Formula	Space group	Case	Method	Remark	Result
monoclinic CoPr₃C₄	C2/m, #12	-	ML-r²SCAN	4f levels left out	estimated energy band gap 0.00 eV
Ag3ZrF7	Cm	(010) surface, from the bulk band edges	ML-HSE	-	ionization potential (IP) 7.73 eV
Ir(001)/ZnWO₄(010)	-	-	ML-r2SCAN+rVV10 with HSE06 band edges	-	ΦBn 0.86 eV
monoclinic SnGeSe₄	P2₁/c, #14	-	ML-r2SCAN, without spin-orbit coupling, over all directions	-	average electron effective mass 0.40 m₀
In₀.₁₂₅Al₀.₆₈₇₅Ga₀.₁₈₇₅N/InGaN (In content 6.25%) heterostructure, strained to GaN (0001)	-	-	ML-HSE06 + spin-orbit coupling	this method failed a lab check	Ec(second layer) - Ec(first layer) -0.57 eV
amorphous Ge42Te46Se12	-	-	ML-r2SCAN+rVV10	a learned potential made the glass	formation energy E_f 0.02 eV/atom
amorphous ZnO on 4H-SiC	-	-	ML-r2SCAN with hybrid band edges	a learned potential made the glass; this method failed a lab check	electron tunneling barrier -1.85 eV
Al	Fm-3m	dilute Hf solute	ML-r²SCAN	-	solution energy relative to the elemental solute -1.09 eV
orthorhombic Pt₃Sc	Pmmm, #47	-	ML-r²SCAN	-	E_f -1.08 eV/atom
amorphous Al₂O₃/Ba₃Ti interface	-	-	ML-r²SCAN	a learned potential made the glass	ideal work of separation with unrelaxed surfaces 2.59 J m-2
cubic SrAsSe	P2₁3, #198	Hᵢ, at the chemical potential limit most favorable to the defect	ML-r2SCAN with HSE06 band edges	further charges may be stable	formation energy ΔEf with the Fermi level at the center of the bandgap 1.40 eV
Sr/Y-doped GeO₂ glass (10 cation % Sr and 7 cation % Y)	-	-	an ML model of a learned potential	-	mass density ρm 3.64 g/cc
AlAs/In₀.₂₅Al₀.₇₅As₀.₇₅P₀.₂₅ heterostructure, strained to GaAs (001)	-	-	ML-HSE06 + spin-orbit coupling	this method failed a lab check	Ec(second layer) - Ec(first layer) 0.04 eV
BaFe2Sb2	I4/mmm	-	ML-r²SCAN	-	ħω_p 0.77 eV
amorphous Si57Zn24Ni19 oxide	-	-	ML-r2SCAN+rVV10	a learned potential made the glass	material density 3.22 g/cc
triclinic Mo₆LiNaK₂Se₈	P1̄, #2	Hᵢ, at the chemical potential limit most favorable to the defect	ML-r2SCAN+rVV10 with HSE06 band edges	further charges may be stable	formation energy ΔEf with the Fermi level at the center of the bandgap 1.54 eV
NbN(100) (Fm3̄m)/Cu₃TaSe₄(100) (P4̄3m) interface	-	-	ML-r2SCAN+rVV10 with HSE06 band edges	this method failed a lab check	ΦBn 0.51 eV
amorphous SiO₂–HfO₂ dielectric stack incorporating a layer of Ba–Te–O with cation fractions of 75% Ba and 25% Te	-	-	ML-r²SCAN	a learned potential made the glass; this method failed a lab check; the HfO2 is largely crystalline	change in threshold voltage -1.191 V
bilayer ThS3	-	-	ML-r2SCAN+rVV10	this method failed a lab check	work of adhesion 0.279 J m-2
amorphous Sb55Au45 oxynitride with 37% N	-	-	an ML model of a learned potential	-	mass density ρm 5.29 g/cc
tetragonal BiAg₂Pd₅	I4/mmm, #139	-	ML-r²SCAN	-	G 39.8 GPa
GaP(001) contacted by AgZn	-	-	ML-r2SCAN with HSE06 band edges	this method failed a lab check	ΦBn 1.39 eV
gallium-silicon-sulfur glass (17 at.% Ga, 34 at.% Si and 49 at.% S)	-	-	ML-r2SCAN+D3	a learned potential made the glass	energy of formation -0.41 eV/atom
Y₀.₅Bi₀.₅LuO₃/Sr₀.₅Pb₀.₅ZrO₃ heterostructure, strained to BaTiO₃ (001)	-	-	an ML model of a dielectric-dependent hybrid + spin-orbit coupling	this method failed a lab check	Ev(first layer) - Ev(second layer) 0.26 eV